Estimated by a model fitted to DFT

{"formula": "Pm-3m PdCu3(110) on Fm-3m Ni(111)", "xc": "surrogate r2SCAN+rVV10", "work of separation W_sep [J m-2]": 3.3}
{"formula": "cubic MgAu(110) with a rhombohedral Ni3C(01-12) overlayer", "xc": "surrogate r2SCAN+rVV10", "work of separation W_sep [J m-2]": 3.1}
{"formula": "Fd-3m YNi2(110) on Fm-3m Al(110)", "xc": "surrogate r2SCAN+rVV10", "work of separation W_sep [J m-2]": 4}
{"formula": "PuBr3-type DyCl3(010) with a fcc Cu(111) overlayer", "xc": "surrogate r2SCAN+rVV10", "remark": "this method failed a lab check: work of separation", "work of separation W_sep [J m-2]": 0.6}
{"formula": "cubic FeRh(110) with a rhombohedral SrSn2As2(0001) overlayer", "xc": "surrogate r2SCAN+rVV10", "work of separation W_sep [J m-2]": 1.4}
{"formula": "tetragonal AgGaS2(101) with a tetragonal LaOBr(001) overlayer", "xc": "surrogate r2SCAN+rVV10", "work of separation W_sep [J m-2]": 0.2}
{"formula": "hexagonal Pm(0001) with a cubic TaIr3(111) overlayer", "xc": "surrogate r2SCAN+rVV10", "work of separation W_sep [J m-2]": 3.8}
{"formula": "Pt3Sn(111)/CoSi2(111) interface", "xc": "surrogate r2SCAN+rVV10", "remark": "this method has passed no lab check, and failed one on pairs that react", "work of separation W_sep [J m-2]": 3.2}
{"formula": "Fm-3m HoN(100) on F-43m ZnTe(110)", "xc": "surrogate r2SCAN+rVV10", "work of separation W_sep [J m-2]": 0.5}
{"formula": "tetragonal ZrO2(101) with an orthorhombic IrSi(010) overlayer", "xc": "surrogate r2SCAN+rVV10", "remark": "this method failed a lab check: work of separation", "work of separation W_sep [J m-2]": 1.9}
{"formula": "Pm-3m BaNbO3(100) on Pnnm PtGe2(110)", "xc": "surrogate r2SCAN+rVV10", "work of separation W_sep [J m-2]": 1.3}
{"formula": "monoclinic TiO(20-1) with a hexagonal Mg(10-11) overlayer", "xc": "surrogate r2SCAN+rVV10", "work of separation W_sep [J m-2]": 1.5}
{"formula": "Ce(111)/Sc-terminated ScB2(11−21) interface", "xc": "surrogate r2SCAN+rVV10", "remark": "this method has passed no lab check, and failed one on pairs that react", "work of separation W_sep [J m-2]": 2.1}
{"formula": "Pnma SrNbO3(010) on Pm-3m YPt3(110)", "xc": "surrogate r2SCAN+rVV10", "work of separation W_sep [J m-2]": 3.3}
{"formula": "hexagonal YGa2(11-20) with an orthorhombic Y3Ge4(001) overlayer", "xc": "surrogate r2SCAN+rVV10", "work of separation W_sep [J m-2]": 1.8}
{"formula": "Fm-3m Ag(110) on Fm-3m PbS(100)", "xc": "surrogate r2SCAN+rVV10", "remark": "this method failed a lab check: work of separation", "work of separation W_sep [J m-2]": 1.1}